Machine-learning estimates, not calculations

ML-predicted r2SCAN+rVV10 run on Ta₅Ge₃(110) (I4/mcm)/GaAsO₄(011̄2) (P3₁21) interface (remark: this method failed a lab check: work of separation) finished: interface separation energy = 3.32 J/m2
ML-predicted r2SCAN+rVV10 run on P4/mmm CuAu(001) on P-3m1 MgI2(0001) (remark: this method failed a lab check: work of separation) finished: interface separation energy = 0.41 J/m2
ML-predicted r2SCAN+rVV10 run on CoSi(100) (P2₁3)/Sb(0001) (R3̄m) interface finished: interface separation energy = 1.19 J/m2
ML-predicted r2SCAN+rVV10 run on Ti₂GaC(0001) (P6₃/mmc)/RuAl(111) (Pm3̄m) interface finished: interface separation energy = 5.03 J/m2